Machine-learning estimates, not calculations

Calculations on I4/mcm Ta2Ni(211)/Pm-3m ThRh3(111) with estimated r2SCAN+rVV10 yield a work of separation W_sep of 4.86 J/m^2. Calculations on Cmcm HfGe2(001)/I4/mcm CuAl2(101) with estimated r2SCAN+rVV10 yield a work of separation W_sep of 2.05 J/m^2. Calculations on Fm-3m Ni(100)/I4/mcm CuAl2(110) with estimated r2SCAN+rVV10 yield a work of separation W_sep of 4.53 J/m^2. Calculations on Pm-3m LaZn(110) on Pm-3m AuZn(110) with estimated r2SCAN+rVV10 yield a work of separation W_sep of 2.41 J/m^2.